# Learned estimates of DFT results for known or invented materials

When Fe4Mo5O17 (space group P-1) is calculated with ML-r2SCAN meta-GGA (remark: without LO-TO splitting), the maximum zone-center phonon frequency (no LO-TO splitting) is 821 1/cm.